Learned estimates of DFT results for real and hypothetical materials

According to an ML model of the study of adsorption in HSE06 (starting from r²SCAN's structures), the (01-12) surface of Ru2PtO6 in P321 has an E_ads of CH₃ (HSE06) of -0.3 eV. According to ML-BEEF-vdW, on RPBE's structures, the (101̄0) surface of hexagonal Mn₅Ir intermetallic in P6̄2m, no. 189 has a BEEF-vdW-computed energy of adsorption for CO of -1.6 eV. According to an ML model of the study of adsorption in HSE06+D4 (starting from r²SCAN+rVV10's structures), the (001) surface of Rb2PaBeI2Br6 in I4/mmm has an energy of adsorption of CO from the D4-corrected HSE06 hybrid functional of -0.2 eV. At the ML-RPBE level, tetragonal BWO₄ (100) in I4₁md, no. 109 shows a C adsorption energy (RPBE) of 4.2 eV. At the ML-DFT-r2SCAN level, the (100) surface of tetragonal Mn₂Ga₆P (manganese gallium phosphide) in P4̄2₁m, no. 113 shows a DFT-r2SCAN adsorption energy of atomic oxygen of -0.6 eV. At the ML-RPBE level, the (112) surface of tetragonal SnNi₂As₂ (tin nickel arsenide) in P4/nmm, no. 129 shows an O adsorption energy (RPBE) of 1.0 eV. At the ML-RPBE level, the (110) surface of Rh4Cu in I4/m shows a H adsorption energy (RPBE) of -0.4 eV. According to ML-RPBE, the (001) surface of OsMo in Cmmm has a N adsorption energy (RPBE) of -1.1 eV.